ZrPd3 on GaSb(001); ML-r2SCAN with HSE06 band edges (remark: this method failed a lab check); Schottky barrier to the conduction band 0.41 eV
rhombohedral magnesium zirconium trioxide(0001) (R3̄); ML-RPBE; E_ad of H using RPBE 1.93 eV
amorphous Y55Se45 oxide; ML-r²SCAN (remark: a learned potential made the glass); ΔE_form -2.66 eV per atom
Ca₃Ga₂Si₃O₁₂ garnet; ML-r²SCAN; ion-clamped dielectric constant (r²SCAN) 3.21